Surrogate-model predictions

## Fm-3m ScB12(100) on Fm-3m Cu(100)
estimated r2SCAN+rVV10 results
work of separation W_sep: 3.48 J/m²

## P4/mbm Nb3Si2(100) on Pm-3m MgAg(110)
estimated r2SCAN+rVV10 results
work of separation W_sep: 2.31 J/m²

## P4/mbm YB4(110) on R3m InSe(0001)
estimated r2SCAN+rVV10 results
remark: this method failed a lab check: work of separation
work of separation W_sep: 1.03 J/m²

## Pm-3m Pd3Sn(111) on Pm-3m ScAl3(111)
estimated r2SCAN+rVV10 results
work of separation W_sep: 3.41 J/m²